Machine-learning estimates, not calculations

rhombohedral LaAlO3 (space group R-3c), Ca-on-La substitution as a nearest neighbour of S on the O sublattice | estimated HSE06 | fixed-charge binding energy for Ca_La(-1) + S_O(0) → Ca_La–S_O(-1) 0.24 eV
4H-SiC, nearest-neighbor pair of P at a Si site and substitutional Al on the C sublattice | estimated HSE06 | binding energy with the Fermi level at the conduction band's bottom 1.36 eV
beta-Si3N4 (space group P63/m), Zn on Si's site next to a vacancy of N | ML-HSE06 | fixed-charge binding energy (q = -3) -0.37 eV
C (space group Fd-3m), Ni_i interstitial beside Fe substituting for C | ML-estimated HSE06 | complex binding energy with E_F at the valence band's top 0.33 eV
alpha-quartz SiO2 (space group P3221), nearest-neighbor pair of an extra, interstitial potassium atom and fluorine on the oxygen site | surrogate HSE06 | reaction energy gain for F_O(-1) + K_i(+1) → F_O–K_i(0) 1.78 eV
zinc-blende BN, first-neighbour pair formed by the Mg_B substitutional defect and the K_B substitutional defect | ML-predicted HSE06 | fixed-charge binding energy for K_B(0) + Mg_B(-1) → K_B–Mg_B(-1) 1.26 eV
rutile SnO2, substitutional Ga on the Sn sublattice next to interstitial Co | estimated HSE06 | binding energy (positive if they attract) (Ga_Sn(0) + Co_i(+2) → Ga_Sn–Co_i(+2)) 1.66 eV
tetragonal SrTiO3 (space group I4/mcm), complex of Na at a site normally held by Ti and a single S atom replacing O at nearest-neighbour separation | ML-estimated HSE06 | binding energy (Fermi level at the conduction band's bottom) 0.15 eV
2H-MoS2 (space group P63/mmc), first-neighbour pair formed by the Fe_i defect and the Mg-on-Mo substitution | ML-estimated HSE06 | complex binding energy for total charge 0 2.02 eV
m-HfO2, N on O's site next to interstitial Ni | ML-HSE06 | energy gain upon N_O(+3) + Ni_i(+2) → N_O–Ni_i(+5) -0.75 eV
m-ZrO2, single La atom replacing Zr paired with substitutional Sb on the Zr site at nearest-neighbour distance | ML-predicted HSE06 | defect-pair binding energy for La_Zr(-1) + Sb_Zr(+1) → La_Zr–Sb_Zr(0) 0.42 eV
zircon, ZrSiO4, Mg atom occupying a Si site next to the O vacancy | ML-estimated HSE06 | binding energy (attraction positive) for Mg_Si(-2) + v_O(+2) → Mg_Si–v_O(0) 2.74 eV
wurtzite AlN, Ge on Al's site next to interstitial Be | estimated HSE06 | complex binding energy for total charge -1 1.08 eV
zinc-blende GaAs, extra, interstitial H atom beside Sc in place of one Ga atom | ML-predicted HSE06 | defect-pair binding energy for Sc_Ga(0) + H_i(-1) → Sc_Ga–H_i(-1) 0.33 eV
zinc-blende CdTe, Ag on Cd's site next to Na on Cd's site | ML-predicted HSE06 | binding energy associated with Ag_Cd(0) + Na_Cd(-1) → Ag_Cd–Na_Cd(-1) 0.07 eV
germanium, S at a site normally held by Ge adjacent to P substituting for Ge | ML-predicted HSE06 | neutral binding energy 0.92 eV